# Neural-network predictions for materials that may not exist

* Sc$_5$Hg$_2$Si$_8$ (space group Immm), (1 0 5) slab: ML-r²SCAN work function 4.19 eV
* Zr$_2$CoCuGe$_2$ (space group P3m1), (11$\bar{2}$1) slab: ML-r²SCAN work function 4.15 eV
* Mn5Fe5Al2 (space group C2/m), (311) surface: ML-r²SCAN work function 4.57 eV
* Fe$_5$Ga$_2$Si (space group P4/mmm), (1 1 0) slab: ML-r²SCAN work function 4.58 eV